These calculated values have been blurred a little, so none is exact

crystal  symmetry  case  functional  remark  result
monoclinic HfO2  P21/c  Sc on the Hf site next to W substituting for Hf  approximate HSE06  -  binding energy of the 0 complex -0.18 eV
wurtzite GaN  P63mc  carbon in place of one nitrogen atom paired with lithium substituting for gallium  approximate HSE06  C_N–Li_Ga(+5) can rearrange into a lower defect; C_N–Li_Ga(+5) may not be converged; C_N–Li_Ga can rearrange into a lower defect; the host may rearrange around C_N(+3)  fixed-charge binding energy for C_N(+3) + Li_Ga(+1) + h⁺ → C_N–Li_Ga(+5) 5.99 eV